Estimated by a model fitted to DFT

α-Al2O3, C on Al's site next to Li on Al's site by ML-predicted HSE06 -> binding energy in the neutral charge state 5.2 eV
β-Ga2O3, O vacancy paired with an extra, interstitial Co atom by ML-estimated HSE06 (remark: shallow levels aren't counted) -> transition level above valence band (+3/+2) 2.09 eV
3C-SiC, B on the Si sublattice and the Cl-on-C substitution side by side by surrogate HSE06 -> binding energy of the complex formed via B_Si(-1) + Cl_C(+1) → B_Si–Cl_C(0) 2.2 eV
monoclinic HfO2, nearest-neighbour pair of substitutional La on the Hf site and substitutional Ag on the Hf site by ML-HSE06 -> association energy for Ag_Hf(0) + La_Hf(0) → Ag_Hf–La_Hf(0) 1.08 eV
low quartz (SiO2), complex of F substituting for O and P substituting for O by ML-HSE06 -> binding energy of the pair in charge state +3 -0.76 eV
orthorhombic Si2N2O, Be_i-Li_i complex by ML-HSE06 -> binding energy (positive if they attract) (between neutral defects) 1.07 eV
anatase TiO2, copper atom at an interstitial site paired with an extra, interstitial nickel atom by ML-HSE06 -> fixed-charge binding energy (q = +4) -0.32 eV
Si-I, 1NN complex of Cu at an interstitial site with interstitial H by ML-estimated HSE06 -> binding energy (attraction positive) for Cu_i(+1) + H_i(-1) → Cu_i–H_i(0) 1.29 eV
SnO (space group P4/nmm), Mn migration by the interstitial mechanism, tetragonal, charge +2 by ML-predicted r2SCAN -> hopping barrier for long-range diffusion 0.65 eV
wurtzite GaN, Ga on N's site next to Y on Ga's site by ML-estimated HSE06 (remark: shallow levels aren't counted) -> energy of the -1/-2 transition below the conduction band bottom 0.15 eV
tetragonal SrTiO3, substitutional B on the Ti site with an extra Mn atom between lattice sites as its nearest neighbour by estimated HSE06 (remark: shallow levels aren't counted) -> transition level for +4/+3 relative to the VBM 0.5 eV
beta-Si3N4, As on Si's site next to a vacancy of Si by surrogate HSE06 -> binding energy (positive if they attract) (As_Si(+1) + v_Si(0) → As_Si–v_Si(+1)) 0.49 eV
bixbyite In2O3, complex of Be substituting for In and Sn on the In site by estimated HSE06 -> charge-conserving binding energy for Be_In(0) + Sn_In(+1) → Be_In–Sn_In(+1) 0.15 eV
rutile GeO2 (space group P42/mnm), 1NN complex of C at an interstitial site with substitutional Be on the Ge site by surrogate HSE06 (remark: shallow levels aren't counted) -> ε(0/-1) referenced to the valence band edge 3.54 eV
bixbyite Sc2O3, As atom at an interstitial site in charge state +3 by estimated r2SCAN -> activation energy for migration 1.85 eV
InGaZnO4 (space group P2/m), nearest-neighbor pair of a V_In vacancy and B on the Zn site, an ordered alloy by ML-HSE06 (remark: shallow levels aren't counted) -> (-1/-2) level measured from the valence band maximum 1.26 eV